formula, theory, density ρ [g/cm^3]
amorphous Sb44Y30Mg23Sr3 oxynitride with 36% N, an ML model of a learned potential, 4.86
non-crystalline Si0.61Y0.28Al0.11OxNy (N/(N+O) = 0.36), an ML model of a learned potential, 3.52
non-crystalline Ge5Se54Si17Te24, an ML model of a learned potential, 3.98
non-crystalline Ge17S60Sb23, an ML model of a learned potential, 3.47
non-crystalline Y0.48Si0.34La0.18O1.67, an ML model of a learned potential, 4.62
amorphous La34Ta34Al32 oxide, an ML model of a learned potential, 6.09
non-crystalline As20Ge33S35Si12, an ML model of a learned potential, 3.44
amorphous Al43S30Ti27 oxide, an ML model of a learned potential, 3.04
non-crystalline Ge21Se16Te63, an ML model of a learned potential, 5.11
non-crystalline As10S10Si5Te75, an ML model of a learned potential, 5.23
non-crystalline Ge4Sb14Se7Te75, an ML model of a learned potential, 5.80
amorphous As41Ge22Ga26Se11, an ML model of a learned potential, 4.82